Surrogate-model predictions

ML-HSE06 gives Mg on Si's site next to interstitial vanadium (V, which isn't a vacancy) in 4H-SiC (P63mc) a binding energy (positive if they attract) (between neutral defects) of 4.77 eV.
ML-estimated HSE06 gives the nearest-neighbour pair of one Zn atom in place of a host Ga atom and Br at a site normally held by O in InGaZnO4 (P2/m) (an ordered alloy) a pair binding energy (Br_O(+3) + Zn_Ga(0) → Br_O–Zn_Ga(+3)) of 1.3 eV.
ML-estimated HSE06 gives a vacancy of O next to interstitial N in m-HfO2 a binding energy (positive if they attract) (v_O(+2) + N_i(+1) → v_O–N_i(+3)) of 0.49 eV.
ML-predicted HSE06 gives Hf on Si's site next to interstitial Na in beta-Si3N4 (P63/m) a neutral complex dissociation energy of 1.51 eV.
surrogate HSE06 predicts that As on the Si sublattice next to Cl at a site normally held by Si in diamond cubic Si (Fd-3m) has a binding energy associated with As_Si(+1) + Cl_Si(0) + e⁻ → As_Si–Cl_Si(0) of 1.52 eV.
estimated HSE06 gives an extra Fe atom between lattice sites and a single Mg atom replacing Hf side by side in Hf0.5Zr0.5O2 in hafnia's polar orthorhombic form, with Hf and Zr in alternate (001) planes a complex binding energy, Mg_Hf(-2) + Fe_i(+1) → Mg_Hf–Fe_i(-1) of 0.93 eV.
ML-estimated HSE06 gives Ge occupying one Ga site immediately neighbouring the Ti-on-Ga substitution in wurtzite GaN (P63mc) a pair binding energy at total charge +2 of -0.44 eV.
surrogate HSE06 hybrid DFT predicts that the complex formed by a F atom occupying an O lattice site and a vanadium interstitial in sapphire (Al₂O₃) has an association energy (positive if bound) for F_O⁺ + vanadiumᵢ⁺ ⇌ (F_O–vanadiumᵢ)²⁺ of -0.25 eV.
ML-predicted HSE06 predicts that the nearest-neighbour configuration of N occupying one O site and Mo substituting for La in hexagonal La2O3 has a binding energy at E_F = the conduction band's bottom of -0.01 eV.
ML-estimated HSE06 gives a single Fe atom replacing Ga next to a single Ta atom replacing Ga in beta-Ga2O3 a reaction energy gain for Fe_Ga(0) + Ta_Ga(+1) → Fe_Ga–Ta_Ga(+1) of 0.56 eV.
ML-predicted HSE06 gives the F_i defect and a single O interstitial side by side in bixbyite In2O3 (Ia-3) a complex binding energy, F_i(-1) + O_i(0) → F_i–O_i(-1) of 0.24 eV.
estimated HSE06 gives a tantalum atom occupying a zirconium site beside barium replacing a zirconium atom in monoclinic ZrO2 (P21/c) a complex binding energy, Ba_Zr(0) + Ta_Zr(+1) → Ba_Zr–Ta_Zr(+1) of 0.22 eV.